Surrogate-model predictions

When Pnma LaYO3(100) on Fddd Ag2SeO4(011) is calculated with surrogate r²SCAN+rVV10, the ideal work of separation (W_sep) is 1.3 J m-2.
We ran surrogate r²SCAN+rVV10 on Fm-3m NbC(100) on Pnnm CuSe2(101) and found that its ideal work of separation (W_sep) is 1.1 J m-2.
When a Sb2Te(0001) [P-3m1]/WB(001) [I41/amd] stack is calculated with surrogate r²SCAN+rVV10, the ideal work of separation (W_sep) is 1.2 J m-2.
When a MoTe2(001) [P21/m]/LaBi(100) [Fm-3m] stack is calculated with surrogate r²SCAN+rVV10, the ideal work of separation (W_sep) is 0.5 J m-2.
When an YB12(111) [Fm-3m]/Na(110) [Im-3m] stack is calculated with surrogate r²SCAN+rVV10, the ideal work of separation (W_sep) is 1.8 J m-2.
When a W(110) [Im-3m]/Cd(10-11) [P63/mmc] stack is calculated with surrogate r²SCAN+rVV10, the ideal work of separation (W_sep) is 2.8 J m-2.
We ran surrogate r²SCAN+rVV10 on a ScPt3(111) [Pm-3m]/Ti3SiC2(0001) [P63/mmc] stack and found that its ideal work of separation (W_sep) is 5 J m-2.
We ran surrogate r²SCAN+rVV10 on a Pt2Ge3(201) [Pnma]/Li(110) [Im-3m] stack and found that its ideal work of separation (W_sep) is 2.3 J m-2.
When a DyH2(111) [Fm-3m]/KErS2(10-14) [R-3m] stack is calculated with surrogate r²SCAN+rVV10 (remark: this method failed a lab check: work of separation), the ideal work of separation (W_sep) is 0.9 J m-2.
We ran surrogate r²SCAN+rVV10 on a CsAu(110) [Pm-3m]/La2O3(0001) [P-3m1] stack and found that its ideal work of separation (W_sep) is 0.5 J m-2.
We ran surrogate r²SCAN+rVV10 on Pm-3m BaSnO3(100) on F-43m CdSe(110) and found that its ideal work of separation (W_sep) is 1 J m-2.
When a NbB(111) [Cmcm]/LaRh2(110) [Fd-3m] stack is calculated with surrogate r²SCAN+rVV10, the ideal work of separation (W_sep) is 4.5 J m-2.
When an YPt3(110) [Pm-3m]/Hf5Ge3(10-11) [P63/mcm] stack is calculated with surrogate r²SCAN+rVV10, the ideal work of separation (W_sep) is 4.8 J m-2.
When a ZrAl3(001) [I4/mmm]/RbTmS2(10-11) [R-3m] stack is calculated with surrogate r²SCAN+rVV10 (remark: this method failed a lab check: work of separation), the ideal work of separation (W_sep) is 0.8 J m-2.
We ran surrogate r²SCAN+rVV10 on a Nb4N5(100) [I4/m]/Ag2GeO3(010) [P212121] stack (remark: this method failed a lab check: work of separation) and found that its ideal work of separation (W_sep) is 2.5 J m-2.
When a Li(100) [Im-3m]/ZrS3(001) [P21/m] stack is calculated with surrogate r²SCAN+rVV10 (remark: this method failed a lab check: work of separation), the ideal work of separation (W_sep) is 2.1 J m-2.